Machine-learning estimates, not calculations

[ML-r2SCAN+rVV10] cubic RbI (110) covered by X1-La2SiO5 (100): interface separation energy = 0.48 J/m2
[ML-r2SCAN+rVV10] rhombohedral LiCoO2 (0001) covered by cubic Ni3Ge (111) (remark: this method failed a lab check: work of separation): interface separation energy = 0.96 J/m2
[ML-r2SCAN+rVV10] I4/m Nb5Te4(100) on Pm-3m CsCl(110) (remark: this method failed a lab check: work of separation): interface separation energy = 0.17 J/m2
[ML-r2SCAN+rVV10] cubic TiIr3 (111) covered by cubic Fe (111): interface separation energy = 4.13 J/m2
[ML-r2SCAN+rVV10] orthorhombic Co2Si (100) covered by B2 PrMg (100): interface separation energy = 3.87 J/m2
[ML-r2SCAN+rVV10] Be(0001) on LiGaO2(100) (β-NaFeO2 structure) (remark: this method failed a lab check: a work of adhesion's change between two substrates): work of interfacial separation per unit area = 1.8 J/m2
[ML-r2SCAN+rVV10] hexagonal LaSeF (10-10) covered by C49 ZrSi2 (010) (remark: this method failed a lab check: work of separation): interface separation energy = 0.97 J/m2
[ML-r2SCAN+rVV10] I4/mmm NbPd3(001) on I41/amd YSi2(001): interface separation energy = 4.96 J/m2
[ML-r2SCAN+rVV10] layered LiNbO2 (0001) covered by tetragonal KAlF4 (102): interface separation energy = 0.65 J/m2
[ML-r2SCAN+rVV10] orthorhombic SrZnO2 (001) covered by rhombohedral CaPdF6 (01-12): interface separation energy = 1.34 J/m2
[ML-r2SCAN+rVV10] hexagonal Ta2AlC (0001) covered by fcc Rh (111): interface separation energy = 6.38 J/m2
[ML-r2SCAN+rVV10] tetragonal HfO2 (001) covered by tetragonal BaS3 (100): interface separation energy = 0.66 J/m2
[ML-r2SCAN+rVV10] hexagonal TlInS2 (0001) covered by trigonal CaMg2Sb2 (0001): interface separation energy = 0.31 J/m2
[ML-r2SCAN+rVV10] fcc Co (111) covered by α-Ga (100): interface separation energy = 3.35 J/m2
[ML-r2SCAN+rVV10] trigonal BaMg2P2 (10-11) covered by rhombohedral KBrO3 (11-20): interface separation energy = 0.63 J/m2
[ML-r2SCAN+rVV10] palmierite-type Ba3V2O8 (0001) covered by tetragonal Ta2Si (112) (remark: this method failed a lab check: work of separation): interface separation energy = 1.08 J/m2
[ML-r2SCAN+rVV10] orthorhombic Bi2S3 (100) covered by C15 YPt2 (110) (remark: this method failed a lab check: work of separation): interface separation energy = 1.47 J/m2
[ML-r2SCAN+rVV10] rhombohedral Ga2O3 (01-12) covered by cubic CdF2 (110): interface separation energy = 1.31 J/m2
[ML-r2SCAN+rVV10] MnP-type PtSi (210) covered by La (001) (remark: this method has passed no lab check, and failed one on pairs that react): work of interfacial separation per unit area = 3.18 J/m2
[ML-r2SCAN+rVV10] Ti-ended orthorhombic perovskite-type CaTiO3 (010) covered by Mg (0001) (remark: this method failed a lab check: a work of adhesion's change between two substrates): work of interfacial separation per unit area = 1.19 J/m2
[ML-r2SCAN+rVV10] tetragonal YSi2 (001) covered by bcc W (110): interface separation energy = 3.94 J/m2
[ML-r2SCAN+rVV10] hexagonal WS2 (0001) covered by 1T-PdTe2 (0001) (remark: this method failed a lab check: work of separation): interface separation energy = 0.28 J/m2
[ML-r2SCAN+rVV10] Pm-3m AuZn(111) on F-43m AlP(110) (remark: this method failed a lab check: work of separation): interface separation energy = 1.45 J/m2
[ML-r2SCAN+rVV10] cubic TiN (100) covered by trigonal Ti3O (0001): interface separation energy = 3.16 J/m2
[ML-r2SCAN+rVV10] Cmcm NiB(010) on P63/mmc Ru(10-10): interface separation energy = 4.26 J/m2
[ML-r2SCAN+rVV10] P63/mmc Ti2AlC(0001) on P63/m LaBr3(10-10) (remark: this method failed a lab check: work of separation): interface separation energy = 1.1 J/m2
[ML-r2SCAN+rVV10] fcc Pt (110) covered by tetragonal MnGa (001): interface separation energy = 5.17 J/m2
[ML-r2SCAN+rVV10] antiperovskite Sr3BiN (100) covered by cubic LaSb (100) (remark: this method failed a lab check: work of separation): interface separation energy = 0.99 J/m2
[ML-r2SCAN+rVV10] cubic ZnGa2O4 (100) covered by bcc Cr (100) (remark: this method failed a lab check: work of separation): interface separation energy = 3.21 J/m2
[ML-r2SCAN+rVV10] Fm-3m Th(110) on C2/c GdNbO4(010) (remark: this method failed a lab check: work of separation): interface separation energy = 1.54 J/m2
[ML-r2SCAN+rVV10] C40-type TaSi2 (10−11) covered by Sr (111) (remark: this method has passed no lab check, and failed one on pairs that react): work of interfacial separation per unit area = 1.98 J/m2
[ML-r2SCAN+rVV10] orthorhombic ZnSiN2 (100) covered by orthorhombic CsO (011): interface separation energy = 0.55 J/m2